Estimates, from a fitted model

ML-estimated volume per atom [Å^3]:
Al$_{7}$H$_{4}$O | 13.80
Ho3AgSnS7 | 21.4
MnAgAs$_{3}$S$_{6}$ | 21.7
Li$_{3}$LaN$_{2}$ | 12.68
Li3DyBr6 | 25.9
Sm$_{2}$Ni$_{21}$B$_{6}$ | 10.74
GdMoS$_{4}$Br | 24.9
Er$_{2}$Mn | 24.9
Cu$_{2}$PS$_{4}$Cl | 19.65
Cr$_{4}$Cu$_{3}$S$_{8}$ | 16.57
FeAs$_{3}$TeO$_{3}$ | 19.12
KMnBr$_{3}$ | 29.9
BaGaSn | 31.5
H$_{3}$C$_{3}$In$_{2}$O$_{2}$F$_{3}$ | 12.82
K$_{6}$Ba$_{2}$CoOs | 54.0
Cs$_{2}$O$_{5}$ | 22.8
C$_{10}$Se$_{0.5}$S$_{0.5}$F$_{7}$ | 13.00
Cu$_{6}$MoAs$_{4}$O$_{18}$ | 12.59
F8GaN | 13.19
La2Sm6Sn5O22 | 13.75
TbBi$_{2}$S$_{4}$I | 26.3
Hg$_{3}$Mo$_{2}$H$_{4}$O$_{11}$ | 12.45
Sr$_{2}$ScTaS$_{6}$ | 22.3
Na$_{2}$Cu$_{4}$NiH$_{6}$N$_{4}$O$_{3}$ | 10.89